Machine-learning estimates, not calculations

{"compound": "α-Th (111)/monoclinic ZnSiO3 (110) interface", "method": "ML-estimated r²SCAN+rVV10", "remark": "this method failed a lab check: work of separation", "work of separation [J/m²]": 2.28}
{"compound": "hexagonal PtSb (10-10)/hexagonal C (0001) interface", "method": "ML-estimated r²SCAN+rVV10", "work of separation [J/m²]": 0.3}
{"compound": "rhombohedral AgScO2 (01-12)/orthorhombic SrZnO2 (101) interface", "method": "ML-estimated r²SCAN+rVV10", "work of separation [J/m²]": 1.32}
{"compound": "Cmc21 ZrGeTe4(010) on P-3m1 Mg3Sb2(0001)", "method": "ML-estimated r²SCAN+rVV10", "work of separation [J/m²]": 0.39}